# Neural-network predictions for real and hypothetical materials

triclinic F₆H₁₀N₂S₁₄ (P1̄) by ML-r2SCAN + SOC => r²SCAN bandgap including SOC 2.65 eV
tetragonal CdFrH₅K₂ (I4/mcm) by ML-r2SCAN shifted to the HSE06 gap => refractive index n (λ → ∞) 1.75